Estimates for ideal, clean interfaces

When tetragonal Mo₃B₂(201) on a rock-salt HoAs(100) substrate is calculated with ML-predicted r²SCAN+rVV10, the work of separation is 2.2 J/m².
When Ca(001) on Ta-ended Ta2B(001) (CuAl2 structure) is calculated with ML-predicted r²SCAN+rVV10 (remark: this method has passed no lab check, and failed one on pairs that react), the work of separation is 2.05 J/m².
We ran ML-predicted r²SCAN+rVV10 on Pnma BeAl2O4(100) on P42/mnm TiO2(101) and found that its work of separation is 2.05 J/m².
We ran ML-predicted r²SCAN+rVV10 on I4/mmm Pt2Si(112) on P4/nmm LaCuOSe(100) (remark: this method failed a lab check: work of separation) and found that its work of separation is 1.16 J/m².